Crystal	Symmetry	System	Method	Remark	Result
tetragonal ErNbSi	I4/mmm	-	ML-r2SCAN meta-GGA	-	incompressibility 109 GPa
CsK2HgCl5	Immm	(121) surface	ML-r2SCAN+rVV10	-	E_surf 0.24 J/m2
trigonal LuB3O6	P3	B-on-Lu antisite defect	ML-r2SCAN with HSE06 band edges	further charges may be stable	transition level ε(0/+) measured from the VBM 1.29 eV
monoclinic S3P14	P2_1/c	Si substitutional on P	ML-HSE06 hybrid DFT	further charges may be stable	acceptor ionization energy (−/0) 1.06 eV
Hf2Cr3Mn	C2/m	-	ML-r2SCAN meta-GGA	-	rigidity modulus 74 GPa
rhombohedral PdTi8Ge4Te8	R-3m	-	ML-r2SCAN meta-GGA	-	incompressibility 53 GPa
trigonal CaLa4YSnN7	P31m	-	ML-r2SCAN meta-GGA	-	rigidity modulus 54 GPa
trigonal Ga2ZnIn2(10-11) surface	P-3m1	-	ML-RPBE	-	ΔE_CO* (RPBE) -0.04 eV
orthorhombic RaTa6O16	Amm2	neutral missing Ta atom, Ta-rich chemical potentials	ML-r2SCAN meta-GGA	-	defect formation enthalpy ΔH_f 15.03 eV
junction between In0.625Al0.25Ga0.125P and InP, coherently strained to (001)-oriented InP	-	-	ML-HSE06 + spin-orbit coupling	this method failed a lab check	E_v(In0.625Al0.25Ga0.125P) - E_v(InP) 0.01 eV
Y2Ir3Si	R-3m	(01-12) surface	ML-r2SCAN meta-GGA	-	work function φ 3.75 eV
monoclinic K2NaNdHfF10	C2	-	ML-r2SCAN meta-GGA	-	average electron effective mass 1.18 m₀
trigonal CrMnAlN	P-3m1	-	ML-r2SCAN meta-GGA	-	rigidity modulus 110 GPa
amorphous Er0.5Si0.5O1.27N0.32 on GaN	-	-	ML-r2SCAN with hybrid band edges	a learned potential made the glass; this method failed a lab check; 4f levels left out	conduction band offset (Er0.5Si0.5O1.27N0.32 minus GaN) 2.38 eV
CuPd(110)/Sr-ended SrHfO3(010) interface	-	-	ML-r2SCAN+rVV10	this method failed a lab check	ideal work of separation 1.11 J/m2
monoclinic Pd(SeO3)2	P2_1/c	-	ML-HSE06 hybrid DFT	-	electronic dielectric constant 4.85
Immm V3B4(110) contact on F-43m AlSb(110)	-	-	ML-r2SCAN+rVV10 with HSE06 band edges	this method failed a lab check	electron Schottky barrier 0.79 eV
Pb2SeTiO6	I4mm	Ti and Se on each other's sites, charge: 0	ML-r2SCAN meta-GGA	-	formation energy of a pair of neighbouring anti-site defects 1.06 eV
orthorhombic Hg2BeTe3	Cmc2_1	Gd substitutional on Hg	ML-r2SCAN+rVV10 with HSE06 band edges	further charges may be stable; 4f levels left out	transition level ε(0/+) measured from the VBM 1.19 eV
triclinic C30H22Cl2N2O4Pt	P-1	-	ML-HSE06 hybrid DFT	-	predicted E_gap 2.91 eV
Na9GaMo6O24	R-3	(02-21) surface	ML-r2SCAN meta-GGA	-	E_surf 0.41 J/m2
rhombohedral SiMnO3	R-3	-	ML-r2SCANh	-	electronic dielectric constant 3.51
orthorhombic TlCuUS3	Cmcm	-	ML-r2SCAN+rVV10	-	formation energy per atom -1.17 eV per atom
Ba8Pd3Pt	P4mm	-	ML-r2SCAN+rVV10	-	formation energy per atom -0.46 eV per atom